Predictions of a model fitted to DFT for real and hypothetical materials (not first-principles results).

Within ML-r²SCAN, monoclinic Ni₅In₃MgCa₁₂ (space group C2/c) is found to have a J_s of 0.016 T.
monoclinic Zn₂PdY₂ (space group C2/m) was studied in ML-r²SCAN, where its ratio of absorption cross-section to particle volume for a small sphere suspended in water at wavelengths of 400 to 700 nm equals 28.3 μm²/μm³.